Predictions of a model fitted to DFT for known or invented materials (not simulated directly):

| Crystal | Space group | Case | Theory | Remark | Result |
|---|---|---|---|---|---|
| AcCoO12W3(010) surface | No. 13 | - | ML-r2SCAN | - | predicted Eg,surf 1.7 eV |
| Ag22Ga7Mg10 | No. 12 | - | ML-r2SCAN | - | elastic stiffness constant C66 33 GPa |
| AuGe(PO4)2 | C2/m | - | ML-r2SCAN | - | electronic polarizability 17 Å³ per formula unit |
| Sm10SiS21 | Fd-3m | at 300 K | ML-r2SCAN | - | frequency ω at which the normalized cumulative κL reaches 50% 32 1/cm |
| P12Rh4Sc | No. 204 | - | ML-r2SCAN | - | B 163 GPa |
| VTc2Si | P4/mmm | - | ML-r2SCAN | - | interband contribution to ε2 at 3 eV 30 |
| In0.0625Al0.125Ga0.8125As0.875Sb0.125/GaAs0.875P0.125, strained to GaAs (110) | - | - | ML-HSE06 + SOC | - | predicted band gap Eg of the second layer 1.4 eV |
| Ag10Ge2InSi | No. 216 | - | ML-r2SCAN | - | optical absorption per unit volume of a small spherical particle in water between 700 and 1350 nm 3.3 μm²/μm³ |
| Cu4Ir4Sn3 | No. 139 | - | ML-r2SCAN | - | resistivity × MFP along the best axis 12 ×10⁻¹⁶ Ω m² |
| HfO2 | Pbca | interstitial O, in the growth that favours it most | ML-r²SCAN with HSE06 band edges | further charges may be stable | E_f(q = +2, EF = E_VBM) 1.3 eV |
| Pd2Sb6Zn | No. 136 | - | ML-r2SCAN | - | bandgap calculated with spin–orbit coupling (SOC) 0.0 eV |
| AtBiO2S | No. 107 | - | ML-r²SCAN shifted to the HSE06 gap | - | predicted onset–gap separation (E_onset − E_gap) 0.56 eV |